Estimated by a model fitted to DFT

{"compound": "monoclinic HfO2", "space_group": "P21/c", "system": "B on Hf's site next to interstitial O", "method": "ML-predicted HSE06", "binding energy (positive if they attract) (B_Hf(0) + O_i(0) → B_Hf–O_i(0)) [eV]": 1.45}
{"compound": "4H-SiC", "space_group": "P63mc", "system": "Ge on Si's site next to interstitial Ni", "method": "ML-predicted HSE06", "binding energy (positive if they attract) (Ge_Si(0) + Ni_i(-1) → Ge_Si–Ni_i(-1)) [eV]": 0.07}
{"compound": "ZnO", "system": "defect pair of a Cr interstitial and a Te dopant on an O site", "method": "surrogate HSE06", "binding energy (positive if they attract) (between neutral defects) [eV]": 0.26}
{"compound": "beta-Si3N4", "space_group": "P63/m", "system": "defect pair of a vanadium interstitial and a Zr dopant on a Si site", "method": "ML-estimated HSE06", "binding energy (positive if they attract) (Zr_Si(-1) + vanadium_i(-1) → Zr_Si–vanadium_i(-2)) [eV]": 1.11}
{"compound": "alpha-Al2O3", "space_group": "R-3c", "system": "P on Al's site next to Sr on Al's site", "method": "ML-estimated HSE06", "binding energy (positive if they attract) (P_Al(+2) + Sr_Al(-1) → P_Al–Sr_Al(+1)) [eV]": 1.35}
{"compound": "InGaZnO4", "space_group": "P2/m", "system": "defect pair of a Ga-on-Zn antisite and an Ag dopant on an In site, an ordered alloy", "method": "ML-HSE06", "binding energy (positive if they attract) (Fermi level at the conduction band's bottom) [eV]": 0.71}
{"compound": "GaAs", "system": "defect pair of a Be dopant on a Ga site and an As-on-Ga antisite", "method": "ML-estimated HSE06", "binding energy (positive if they attract) (Fermi level at the conduction band's bottom) [eV]": 0.07}
{"compound": "rhombohedral LaAlO3", "space_group": "R-3c", "system": "Cd on Al's site next to interstitial Cu", "method": "estimated HSE06", "binding energy (positive if they attract) (Cd_Al(-1) + Cu_i(-1) → Cd_Al–Cu_i(-2)) [eV]": 0.3}
{"compound": "rutile SnO2", "space_group": "P42/mnm", "system": "defect pair of an In dopant on a Sn site and a Br dopant on an O site", "method": "ML-HSE06", "binding energy (positive if they attract) (Fermi level at the valence band's top) [eV]": 1.22}
{"compound": "α-quartz SiO2", "space_group": "P3221", "system": "interstitial K next to interstitial Li", "method": "ML-estimated HSE06", "binding energy (positive if they attract) (K_i(+1) + Li_i(+1) → K_i–Li_i(+2)) [eV]": -1.02}
{"compound": "HfZrO4", "space_group": "Pc", "system": "defect pair of a Fe interstitial and a W dopant on a Hf site, an ordered alloy", "method": "ML-estimated HSE06", "binding energy (positive if they attract) (between neutral defects) [eV]": 0.5}
{"compound": "wurtzite GaN", "space_group": "P63mc", "system": "As on Ga's site next to B on Ga's site", "method": "ML-estimated HSE06", "binding energy (positive if they attract) (between neutral defects) [eV]": 0.49}
{"compound": "anatase (TiO2)", "system": "defect pair of a H interstitial and a C interstitial", "method": "estimated HSE06", "binding energy (positive if they attract) (C_i(+4) + H_i(+1) → C_i–H_i(+5)) [eV]": -0.09}
{"compound": "cubic Sc2O3", "space_group": "Ia-3", "system": "N on O's site next to interstitial Be", "method": "ML-estimated HSE06", "binding energy (positive if they attract) (Fermi level at the conduction band's bottom) [eV]": 0.39}
{"compound": "monoclinic ZrO2", "space_group": "P21/c", "system": "Al on Zr's site next to Si on O's site", "method": "ML-estimated HSE06", "binding energy (positive if they attract) (between neutral defects) [eV]": 3.86}
{"compound": "MgO", "space_group": "Fm-3m", "system": "Be on Mg's site next to Na on Mg's site", "method": "ML-estimated HSE06", "binding energy (positive if they attract) (between neutral defects) [eV]": 0.96}